Surrogate-model predictions

ML-r2SCAN with hybrid band edges run on amorphous Ga0.8Ca0.2O1.4 on monolayer WSe2 (remark: a learned potential made the glass; this method failed a lab check) finished: ΔEc (Ga0.8Ca0.2O1.4 relative to WSe2) = 0.21 eV
ML-r2SCAN+rVV10 with HSE06 band edges run on ordered Hf0.5Zr0.5SnTe3 [Pnma], aluminum atom occupying a hafnium lattice site (remark: further charges may be stable) finished: charge-state transition level (-1/0) referenced to the VBM = 0.02 eV
ML-r2SCAN+rVV10 with HSE06 band edges run on Ge3TeSe2 [R32], Sb on Ge's site, in the growth that favours it most (remark: further charges may be stable) finished: formation energy with the Fermi level at midgap = 0.62 eV
ML-r2SCAN with HSE06 band edges run on Zr5Si3 on diamond(110) (remark: this method failed a lab check) finished: n-type Schottky barrier = 4.29 eV
ML-r2SCAN run on Mn2RuNbO6 [I4/m], neutral oxygen-site vacancy, O-rich finished: energy of formation = 4.29 eV
ML-r2SCAN run on amorphous SiO2/HfO2 with a mixed-oxide dipole layer (75% Ag, 25% Ba) (remark: a learned potential made the glass; this method failed a lab check; the HfO2 is largely crystalline) finished: threshold voltage shift = -1.099 V
ML-r2SCAN+rVV10 run on amorphous Nb70W30 oxide (remark: a learned potential made the glass) finished: ρ = 4.32 g/cm^3
ML-r2SCAN+rVV10 run on melt-quenched amorphous P0.78Zr0.13Hf0.09O2.39 (remark: a learned potential made the glass) finished: modulus of elasticity = 62 GPa
ML-r2SCAN run on NbGa3/GaP(001) interface finished: specific interfacial energy = 1.07 J/m²
ML-r2SCAN run on HfTaC2 [R-3m] finished: bare plasma frequency ωpl = 6.43 eV
ML-r2SCAN run on Y2RuO2 [I4/mmm], Ru and Y on each other's sites, charge: 0 finished: antisite pair formation energy (nearby sites) = 6.61 eV
an ML model of a dielectric-dependent hybrid with spin–orbit coupling run on β-(InxGa1−x)2O3 (x = 0.125)/β-AlxIn1−xGaO3 (x = 0.5) heterostructure (substrate: β-Al0.75In0.5Ga0.75O3(001)) (remark: this method failed a lab check) finished: conduction band offset ΔEc (positive if lower in β-In0.25Ga1.75O3) = 0.17 eV